ML-r2SCAN+rVV10 with HSE06 band edges predicts that an orthorhombic NiSi(001)/orthorhombic Sc2S3(001) stack (remark: this method failed a lab check) has an n-SBH of 0.26 eV.